Rough figures, taken from calculations and perturbed at random

HfO2 (Pca21), Ta on Hf's site next to Zr on Hf's site by approximate HSE -> (+/0) thermodynamic transition level above the valence band edge 4.66 eV
Ge-I, pair made of Al on a lattice site and In on a lattice site by approximate HSE -> (-/2-) thermodynamic transition level above the valence band edge 0.54 eV
InGaZnO₄ (P2/m), pair made of Sn incorporated on the In sublattice and a vacancy on the In sublattice, atomically ordered alloy by approximate HSE (remark: Sn_In–v_In(+2) can rearrange into a lower defect; the host may rearrange around Sn_In–v_In(+2); a lower state of Sn_In–v_In(+2) may be missing; the host may rearrange around Sn_In–v_In(+1)) -> (2+/+) thermodynamic transition level above the valence band edge 0.77 eV
baddeleyite (ZrO₂), pair made of Ca incorporated on the Zr sublattice and Y incorporated on the Zr sublattice by approximate HSE (remark: the host may rearrange around Ca_Zr–Y_Zr(0); the host may rearrange around Ca_Zr–Y_Zr(-1)) -> (0/-) thermodynamic transition level below the conduction band edge 4.44 eV
zinc-blende GaAs (F-43m), C on As's site next to Cu on Ga's site by approximate HSE (remark: C_As–Cu_Ga(0) may not be converged) -> (0/-) thermodynamic transition level below the conduction band edge 1.55 eV
diamond (C), pair made of Be on a lattice site and a C interstitial by approximate HSE (remark: Be_C–C_i(0) has rearranged away from the named sites) -> (0/2-) thermodynamic transition level above the valence band edge 4 eV
alpha-Al2O3 (R-3c), Ca on Al's site next to Mg on Al's site by approximate HSE (remark: the host may rearrange around Ca_Al–Mg_Al(+2); the host may rearrange around Ca_Al–Mg_Al(+1)) -> (2+/+) thermodynamic transition level above the valence band edge 0.65 eV
zircon (ZrSiO₄), pair made of La incorporated on the Zr sublattice and La incorporated on the Zr sublattice by approximate HSE -> binding energy E_b (> 0 is attractive) for La_Zr′ + La_Zr′ ⇌ (La_Zr–La_Zr)′′ -0.54 eV
rutile SnO2 (P42/mnm), Sb on Sn's site next to Zn on Sn's site by approximate HSE -> binding energy E_b (> 0 is attractive) for neutral defects 1.83 eV
cubic Sc₂O₃ (Ia3̄), pair made of F incorporated on the O sublattice and H at an interstitial site by approximate HSE -> (-/2-) thermodynamic transition level above the valence band edge 5.54 eV
α-quartz SiO₂, interstitial Hf diffusion, charge state +2 by approximate HSE (remark: The lowest form's or the saddle's largest moves, in the smaller cell and then in HSE06, add up to over 0.8 Å, so HSE06's value is less sure; At the highest saddle the closed shell isn't the lowest electronic state) -> E_m along [0 0 1] 1.42 eV
HfZrO₄ (Pc), pair made of Sc incorporated on the Hf sublattice and Sr incorporated on the Hf sublattice, atomically ordered alloy by approximate HSE -> (-/3-) thermodynamic transition level above the valence band edge 1.5 eV